Machine-learning estimates, not calculations

We ran ML-predicted HSE06 on a substitutional indium impurity at the zirconium site neighboring a substitutional titanium impurity at the zirconium site in monoclinic zirconium(IV) oxide (remark: shallow levels aren't counted) and found that its E(-/0) - E_VBM is 0.67 eV. When a substitutional oxygen impurity at the silicon site neighboring interstitial hydrogen in zinc-blende Si0.5Ge0.5 (atomically ordered alloy) is calculated with estimated HSE06 (remark: shallow levels aren't counted), the E(0/+) - E_VBM is 0.7 eV. When diffusion of interstitial chromium in tetragonal tin(II) oxide (q=+1) is calculated with ML-predicted r²SCAN, the migration barrier is 0.72 eV. When a substitutional silver impurity at the hafnium site neighboring interstitial fluorine in monoclinic hafnium(IV) oxide is calculated with ML-predicted HSE06 (remark: shallow levels aren't counted), the E(4-/2-) - E_VBM is 2.54 eV. When diffusion of interstitial arsenic in 4H-carborundum (q=+1) is calculated with surrogate r²SCAN, the migration barrier is 2.46 eV. We ran ML-predicted HSE06 on fluorine on a lattice site neighboring platinum on a lattice site in diamond cubic elemental silicon and found that its binding energy of the complex (positive means attraction) for neutral pair from neutral constituents is 2.08 eV. When Ba on Zn's site next to a vacancy of Zn in wurtzite ZnO (P63mc) is calculated with ML-predicted HSE06, the binding energy of the complex (positive means attraction) for neutral pair from neutral constituents is 1.43 eV. We ran estimated r²SCAN on Sc migration by the interstitial mechanism in C (Fd-3m) (diamond-cubic, charge +3) and found that its migration barrier is 2.37 eV. We ran ML-predicted HSE06 on Be on Sr's site next to Na on Sr's site in tetragonal SrTiO3 (I4/mcm) and found that its binding energy of the complex (positive means attraction) for n-type limit, EF = Ec is -0.12 eV. When a substitutional germanium impurity at the boron site neighboring interstitial vanadium in cubic boron monoarsenide is calculated with estimated HSE06 (remark: shallow levels aren't counted), the E(0/+) - E_VBM is 1.63 eV. We ran ML-predicted HSE06 on a substitutional iron impurity at the aluminum site neighboring a substitutional manganese impurity at the aluminum site in w-aluminium nitride (remark: shallow levels aren't counted) and found that its E(-/0) - E_VBM is 2.24 eV. When a substitutional germanium impurity at the beryllium site neighboring a substitutional zirconium impurity at the beryllium site in wurtzite beryllium monoxide is calculated with ML-estimated HSE06, the binding energy of the complex (positive means attraction) for (Ge_Be-Zr_Be)^{3-} from Ge_Be^{2-} + Zr_Be^{-} is 1.75 eV. When Nb on Cd's site next to Zn on Cd's site in zinc-blende CdTe (F-43m) is calculated with estimated HSE06, the binding energy of the complex (positive means attraction) for (Nb_Cd-Zn_Cd)^{+} from Nb_Cd^{+} + Zn_Cd^{0} is 0.06 eV. When a substitutional zirconium impurity at the yttrium site neighboring interstitial beryllium in cubic yttrium sesquioxide is calculated with surrogate HSE06, the binding energy of the complex (positive means attraction) for neutral pair from neutral constituents is 0.38 eV. When a substitutional aluminum impurity at the molybdenum site neighboring a substitutional fluorine impurity at the sulfur site in 2H-moly disulfide is calculated with surrogate HSE06, the binding energy of the complex (positive means attraction) for (Al_Mo-F_S)^{2-} from Al_Mo^{2-} + F_S^{0} is 1.71 eV. When a substitutional aluminum impurity at the copper site neighboring a substitutional strontium impurity at the copper site in Cu2O (red copper oxide) (Pn-3m, #224) is calculated with ML-estimated HSE06, the binding energy of the complex (positive means attraction) for n-type limit, EF = Ec is -0.06 eV. We ran surrogate r²SCAN on Mo migration by the vacancy mechanism in TaC (Fm-3m) (rock-salt, on C's site, paired with a vacancy of C) and found that its migration barrier is 3.95 eV. When a substitutional carbon impurity at the titanium site neighboring interstitial lithium in anatase titanium(IV) oxide (I4_1/amd, #141) is calculated with surrogate HSE06 (remark: shallow levels aren't counted), the E(+/2+) - E_VBM is 0.66 eV. We ran ML-predicted HSE06 on a substitutional arsenic impurity at the oxygen site neighboring interstitial lithium in monoclinic gallium sesquioxide (remark: shallow levels aren't counted) and found that its E(4+/6+) - E_VBM is 0.73 eV. We ran estimated HSE06 on a substitutional hafnium impurity at the aluminum site neighboring a substitutional potassium impurity at the aluminum site in α-aluminum(III) oxide (remark: shallow levels aren't counted) and found that its E(2+/3+) - E_VBM is 0.05 eV. We ran ML-HSE06 on a substitutional beryllium impurity at the gallium site neighboring interstitial chromium in wurtzite gallium mononitride (P6_3mc, #186) and found that its binding energy of the complex (positive means attraction) for (Be_Ga-Cr_i)^{2+} from Be_Ga^{-} + Cr_i^{3+} is 2.66 eV. We ran surrogate HSE06 on a substitutional silver impurity at the scandium site neighboring interstitial carbon in cubic scandium sesquioxide (Ia-3, #206) and found that its binding energy of the complex (positive means attraction) for (Ag_Sc-C_i)^{4-} from Ag_Sc^{2-} + C_i^{2-} is -0.71 eV. We ran ML-HSE06 on a substitutional iodine impurity at the oxygen site neighboring interstitial hydrogen in B1 magnesium monoxide and found that its binding energy of the complex (positive means attraction) for (I_O-H_i)^{0} from I_O^{+} + H_i^{-} is 0.97 eV. When a substitutional indium impurity at the lanthanum site neighboring a substitutional nitrogen impurity at the oxygen site in hexagonal lanthanum sesquioxide is calculated with surrogate HSE06, the binding energy of the complex (positive means attraction) for neutral pair from neutral constituents is 0.28 eV.